Estimates, from a fitted model

Answer: the room-temperature ML-estimated average atomic volume of LiO6Pr2Te is 12.8 Å³/atom. Near room temperature, the ML-estimated mean atomic volume of AlBrH3OSr is 16.14 Å³.